Machine-learned estimates follow: all values approximate what the named method would give, and none is a calculation or measurement. Some random noise has been added.

For the interface between Ga (010) and ζ-Fe2N-structured W2C (111) containing S at an areal density of 6.8 nm^-2 (remark: this method has passed no lab check, and failed one on pairs that react), the relaxed separation work (lower of the values for leaving the impurity on the film or on the substrate) expected from ML-estimated r2SCAN+rVV10 is 1.3 J/m2.
Estimated work of separation (relaxed separated slabs minus the joined interface, per unit area, with the impurity on its preferred side) for the interface between Pt (001) and Re-terminated rhenium diboride-structured ReB2 (0001) containing B at 13.8 atoms per nm² (remark: not checked against measurements) (ML-estimated r2SCAN meta-GGA): 4.3 J/m2.
Within the ML-estimated HSE06 hybrid DFT approximation, the pair binding energy (> 0 is attractive) for neutral defects for interstitial Ag neighboring As on the Zn site in IGZO (P2/m, ordered alloy) takes the value 0.7 eV.
In ML-estimated HSE06 hybrid DFT, the pair binding energy (energy cost of separating the pair) for neutral defects associated with La on Ge's site next to Si on Ge's site in diamond-cubic Ge (Fd-3m) is 0.4 eV.
The ML-estimated r2SCAN meta-GGA value of the interface segregation energy for Cr at an interstitial site at the interface that Si (001) forms with Ni3Sn4 (remark: an idealized interface) is -1.70 eV.
Here the interstitial trapping energy for Cu at an interstitial site attached to the vacancy-dopant cluster GaV in α-Ge (remark: all defects neutral) is given by ML-estimated HSE06 hybrid DFT as 3.4 eV.
The short answer is that the ML-estimated r2SCAN+rVV10 work of separation for Zr-terminated aluminium diboride-structured ZrB2 (0001) covered first with 6.6 H atoms per square nanometre and then with Pd (111) (remark: this method has passed no lab check, and failed one on pairs that react) is 4.1 J/m2.
This section concerns Ti (0001) on β-YF3-structured YF3 (001) with 6.9e14 atoms/cm² of Mn trapped beneath the film (remark: not checked against measurements), whose relaxed film-substrate work of separation in ML-estimated r2SCAN meta-GGA is 0.8 J/m2.
When the S_i defect in the interfacial region of Cu/SiGe (110) (remark: an idealized interface) is treated with ML-estimated r2SCAN meta-GGA, the dopant segregation energy (positive if the dopant prefers the semiconductor interior to every interface site) is -2.1 eV.
Applied to the Mo (110)/SiO2 (0001) (quartz type) stack with B impurities at 7.3e14 cm⁻² between the layers (remark: this method failed a lab check: a work of adhesion's change between two substrates), ML-estimated r2SCAN+rVV10 gives the impurity-modified work of separation as 0.2 J/m2.
For the pair binding energy (neutral pair from neutral constituents, isolated defects minus complex) for Zr(Ge)-O(Si) in zincblende Si₀.₅Ge₀.₅ (chemically ordered alloy), the ML-estimated HSE06 hybrid DFT value is about 3.42 eV.
